Formula	Symmetry	System	Functional	Remark	(0/-) defect level above the top of the valence band [eV]
trigermanium tetranitride (Ge$_{3}$N$_{4}$)	Fd-3m	substitutional Al impurity at the Ge site (Al$_\text{Ge}$)	ML-DD-RSH-CAM	further charges may be stable	0.42